# Surrogate-model predictions for known or invented materials (not simulated directly)

With ML-RPBE, we obtain for the (0001) surface of CuAl [P6/mmm] an adsorption energy of O by RPBE of -1.28 eV.
With ML-r2SCAN, we obtain for the (310) surface of Y4ScRh6Ge6 [Im-3m] an adsorption energy of H by r2SCAN of -0.93 eV.
With an ML model of the study of adsorption in HSE06+D4 (starting from r²SCAN's structures), we obtain for Ag₈Bi₇GeS₁₆(001) surface [Pm] an adsorption energy of H by HSE06+D4 of -0.27 eV.
Calculations on the (110) surface of Ag₂HfTe₃ (silver hafnium telluride) [C2/m] with ML-r2SCAN yield an adsorption energy of O by r2SCAN of 0.24 eV.
With ML-RPBE, we obtain for intermetallic YFe₂Ta(001) surface [Pmma] an adsorption energy of H by RPBE of -0.63 eV.
Calculations on the (11-20) surface of Tm2Zn17 [R-3m] with ML-RPBE yield an adsorption energy of C by RPBE of 2.52 eV.
Calculations on Ga₃SiC(110) surface [Cmcm] with ML-BEEF-vdW, on RPBE's structures yield an adsorption energy of CO by BEEF-vdW of -0.51 eV.
Calculations on the (110) surface of WPt2 [Immm] with ML-RPBE yield an adsorption energy of H by RPBE of -0.30 eV.
Calculations on the (010) surface of HgAg17PdP18 [Pmn21] with ML-RPBE yield an adsorption energy of H by RPBE of -0.17 eV.
Calculations on intermetallic Sc₂Pt₃Hf₅(010) surface [Cmc2₁] with ML-r2SCAN yield an adsorption energy of C by r2SCAN of 0.68 eV.
With ML-RPBE, we obtain for intermetallic ZrRhAu₂(110) surface [I4/mmm] an adsorption energy of OH by RPBE of -0.73 eV.
With ML-r2SCAN, we obtain for the (112) surface of Nb2MnPd [I4/mmm] an adsorption energy of O by r2SCAN of -2.40 eV.